Surrogate-model predictions

Task: estimate the ML-r²SCAN+rVV10 result for Tl(0001) on Sr2TiO4(001) (K2NiF4 structure) (remark: this method failed a lab check: a work of adhesion's change between two substrates).
Answer: work of separation 0.54 J/m2

Task: estimate the ML-r²SCAN+rVV10 result for SrHg(100) (Pm-3m) deposited on NdSe2(100) (P21/c) (remark: this method failed a lab check: work of separation).
Answer: work of separation 1.31 J/m2

Q: What does ML-r²SCAN+rVV10 give for TiN(100) (Fm-3m) deposited on Fe(100) (Im-3m)?
A: The work of separation is 5.03 J/m2.

Task: estimate the ML-r²SCAN+rVV10 result for Ti5Al2C3(0001) (R-3m) deposited on NiS(11-20) (R3m).
Answer: work of separation 4.1 J/m2

Q: What does ML-r²SCAN+rVV10 give for Pm-3m AuZn(110) on R-3m HgIn(10-14)?
A: The work of separation is 1.54 J/m2.

Q: What does ML-r²SCAN+rVV10 give for V3S(110) (I-42m) deposited on LaZn5(10-10) (P6/mmm)?
A: The work of separation is 2.19 J/m2.

Q: What does ML-r²SCAN+rVV10 give for MgB2(10-11) (P6/mmm) deposited on BaWO4(101) (I41/a) (remark: this method failed a lab check: work of separation)?
A: The work of separation is 0.56 J/m2.

Task: estimate the ML-r²SCAN+rVV10 result for Nb5Se4(110) (I4/m) deposited on InBi(001) (P4/nmm).
Answer: work of separation 0.58 J/m2